Machine-learning estimates for possibly hypothetical materials.

Gd7YMo12O48 (space group Cm, #8) by ML-DFT-HSE06 => ion-clamped dielectric constant 3.12
MgAu2(SO4)4 (space group Fdd2, #43) by ML-DFT-r2SCAN => ion-clamped dielectric constant 3.09